All values below are estimates from a machine-learned model of what the named method would give, not calculations or measurements. Some random noise has been added.

Property: best-site segregation energy; system: a single Nb interstitial at the interface of TaCr2 on Si(111) (remark: an idealized interface); estimated r2SCAN value: -2.6 eV.
In the estimated HSE06 description of the Ti interstitial in the first coordination shell of the Cl interstitial in rutile TiO2, the association energy (energy released on pairing, with all species neutral) is about 2.90 eV.
If you need the binding energy (energy released when two neutral defects form a neutral pair) for one Pt atom in an interstitial position as a nearest neighbour of one Pt atom in an interstitial position in silicon, estimated HSE06 gives 1.2 eV.
Note on a single N atom replacing Si at the Pt2Sn3 (relaxed from COD 1522860)/Si(111) interface (remark: an idealized interface): dopant segregation energy with estimated r2SCAN is -1.9 eV.
The relaxed work of adhesion for an overlayer of Ag(111) on Ta-ended TaN(10-12) (tungsten carbide structure) with 5.3 Cl atoms per square nanometre at the buried interface (remark: not checked against measurements), according to estimated r2SCAN, is 0.4 J/m².
Note that the estimated r2SCAN dopant segregation energy for Sn on a host lattice site where amorphous Al0.6Hf0.4O1.7 meets SiGe(001) (remark: an idealized interface; a learned potential made the glass) is about -0.09 eV.
Method: estimated HSE06; property: binding energy of the added interstitial; structure: one Nb atom in an interstitial position held at the dopant-decorated vacancy BeV in silicon (remark: all defects neutral); value: 2.80 eV.
We consider the N interstitial placed at the Au-on-Si(110) interface (remark: an idealized interface), for which the estimated r2SCAN segregation energy per dopant atom is -1.5 eV.
Estimated r2SCAN predicts the relaxed work of separation for the Co(0001)-on-Al-ended 211 MAX-type V2AlC(0001) interface carrying F at 8.0 atoms per nm² (remark: not checked against measurements) to be 1.3 J/m2.
For the vanadium interstitial at the interface of CoSi (FeSi type) on Si(111) (remark: an idealized interface), we find the estimated r2SCAN interface segregation energy (lowest-energy interface site minus semiconductor bulk site) to be -2.1 eV.
